Estimated by a model fitted to DFT

{"formula": "YTaO4(010) covered by Li(110)", "xc": "ML-predicted r2SCAN+rVV10", "remark": "this method failed a lab check: a work of adhesion's change between two substrates", "W_sep [J m-2]": 1.18}
{"formula": "cubic BaMoO3(100)/tetragonal CrO2(100) interface", "xc": "ML-predicted r2SCAN+rVV10", "W_sep [J m-2]": 2}
{"formula": "Cu3Au(111) on NaCl(110) (rock salt structure)", "xc": "ML-predicted r2SCAN+rVV10", "remark": "this method failed a lab check: a work of adhesion's change between two substrates", "W_sep [J m-2]": 0.57}
{"formula": "Ag(111) on IrO2(101) (rutile structure)", "xc": "ML-predicted r2SCAN+rVV10", "remark": "this method has passed no lab check, and failed one on pairs that react", "W_sep [J m-2]": 1.48}